A fitted model's guesses for materials that may not exist (not calculations).

formula, symmetry, case, functional, remark, result
amorphous Ga35Zr34Te31, -, -, ML-r²SCAN+rVV10, a learned potential made the glass, elastic modulus (E) 65 GPa
Al2O3, C2/m, Ti on Al's site, ML-hybrid DFT (HSE06), further charges may be stable, charge-state transition level (0/1−) referenced to the VBM 5.8 eV
"interface of MgSe0.25Te0.75 with Hg0.625Cd0.375Te, strained to CdTe (001)", -, -, ML-HSE06 + SOC, this method failed a lab check, barrier height for holes going from MgSe0.25Te0.75 to Hg0.625Cd0.375Te -0.9 eV
pyrite cobalt disulfide (100) on top of orthorhombic tetraindium triselenide (010), -, -, ML-r²SCAN+rVV10 with HSE06 band edges, this method failed a lab check, E_c − E_F at the interface 0.4 eV
melt-quenched amorphous Sr0.69Na0.31OxNy (N/(N+O) = 0.47), -, -, ML-DFT (r2SCAN), a learned potential made the glass, static dielectric constant ε_0 15
melt-quenched amorphous Sn0.4Si0.33In0.19Zr0.08O1.905, -, -, ML-DFT (r2SCAN), a learned potential made the glass, static dielectric constant ε_0 11
YCu2 contact to gallium nitride (0001), -, -, ML-r²SCAN with HSE06 band edges, this method failed a lab check, E_c − E_F at the interface 1.0 eV
β-In0.5Ga1.5O3/β-AlIn0.25Ga0.75O3 on β-Al0.75Ga1.25O3(−201), -, -, an ML model of a dielectric-dependent hybrid + SOC, this method failed a lab check, barrier height for electrons going from β-In0.5Ga1.5O3 to β-AlIn0.25Ga0.75O3 0.8 eV
amorphous SiO2/HfO2 with a dipole layer of Ag oxide (10.9×10¹⁴ cations/cm²), -, -, ML-DFT (r2SCAN), a learned potential made the glass; this method failed a lab check; the HfO2 is largely crystalline, threshold-voltage change (ΔV_TH) -0.95 V
"interface of GaAs0.0625Sb0.9375 with zinc telluride, strained to InP (001)", -, -, ML-HSE06 + SOC, this method failed a lab check, barrier height for holes going from GaAs0.0625Sb0.9375 to ZnTe 0.8 eV
orthorhombic AuSb2Sn, Cmmm, -, ML-DFT (PBEsol), -, shear modulus 26 GPa
rhombohedral Br8Na3Rb3Sn, R-3m, -, ML-r²SCAN+rVV10, -, m_e* 0.8 m_e
hexagonal GaHfPt, P-62c, -, ML-DFT (r2SCAN), -, estimated band gap E_g 0.0 eV
cubic CGaY3, Pm-3m, (1 0 0) facet, ML-r²SCAN+rVV10, -, vacuum work function 3.1 eV
rhombohedral MoO12Sm6, R-3, -, ML-DFT (r2SCAN), -, bulk elastic modulus 147 GPa
melt-quenched amorphous Ge39P47Sb14, -, -, ML-r²SCAN+rVV10, a learned potential made the glass, elastic modulus (E) 54 GPa
Sn3GeSe4, Pm, N on Se's site, ML-r²SCAN+rVV10 with HSE06 band edges, further charges may be stable, charge-state transition level (0/1−) referenced to the VBM 0.0 eV
trigonal InScTe3, P3m1, -, ML-DFT (r2SCAN), without LO-TO splitting, maximum zone-center phonon frequency (no LO-TO splitting) 248 cm-1
orthorhombic CuMgO4Ru, Pmc21, -, ML-DFT (r2SCAN), -, formation enthalpy -1.5 eV per atom
GePd5Si, P4/mmm, (001) surface, "ML-BEEF-vdW, on RPBE's structures", -, E_ads of CO (BEEF-vdW) -1.2 eV
monoclinic Au3Rh4W, C2/m, -, ML-DFT (r2SCAN), -, shear modulus 70 GPa
Zn2Fe2Ge2AsO11, Cmm2, -, ML-r²SCAN+U and HSE06, -, low-frequency dielectric constant 17
monolayer bismuth oxychloride in contact with iridium(110), -, -, ML-r²SCAN+rVV10 with HSE06 band edges, this method failed a lab check, E_c − E_F at the interface -0.2 eV
trigonal hafnium diselenide (0001) deposited on cubic barium stannate (110), -, -, ML-r²SCAN+rVV10 with HSE06 band edges, -, barrier height for holes going from HfSe2 to BaSnO3 1.8 eV